Estimated by a model fitted to DFT

| Formula | Method | Remark | Interfacial work of separation [J/m2] |
|---|---|---|---|
| P-6m2 LiPd(10-10) on F-43m GaAs(100) | ML-r2SCAN+rVV10 | this method failed a lab check: work of separation | 2.2 |
| film of LaOCl(001) on ZnCr2O4(100) | ML-r2SCAN+rVV10 | - | 1.3 |
| film of Si(100) on PdSe2(001) | ML-r2SCAN+rVV10 | - | 1.2 |
| film of ZrTe2(0001) on LaBi(100) | ML-r2SCAN+rVV10 | - | 0.6 |
| film of MgCu2(100) on Mo2C(111) | ML-r2SCAN+rVV10 | - | 3.5 |
| P42/mnm ZnF2(101) on P-31m BaSb2O6(11-20) | ML-r2SCAN+rVV10 | - | 1 |
| film of V2GaC(0001) on BaMoO3(110) | ML-r2SCAN+rVV10 | - | 2.9 |
| film of TaN(11-20) [P-6m2] on CaH2(100) | ML-r2SCAN+rVV10 | this method failed a lab check: work of separation | 2.3 |
| film of Pd2Si(11-21) on Pt3Si(11-1) | ML-r2SCAN+rVV10 | - | 3.2 |
| film of TmN(100) on PbSe(100) | ML-r2SCAN+rVV10 | - | 0.7 |
| film of CoGa3(111) on BiTi8O7(010) | ML-r2SCAN+rVV10 | - | 1.6 |
| film of AuZn(110) on AuSn4(010) | ML-r2SCAN+rVV10 | - | 1.2 |
| film of Ba3V2O8(0001) on CaNb2O6(100) | ML-r2SCAN+rVV10 | - | 1.4 |
| Fm-3m TiC(100) on P4/nmm BaHfN2(001) | ML-r2SCAN+rVV10 | this method failed a lab check: work of separation | 1.2 |
| film of KLaS2(0001) on SrS(100) | ML-r2SCAN+rVV10 | - | 0.2 |
| Ca(111) on N-ended TaN(0001) (tungsten carbide structure) | ML-r2SCAN+rVV10 | this method has passed no lab check, and failed one on pairs that react | 4.5 |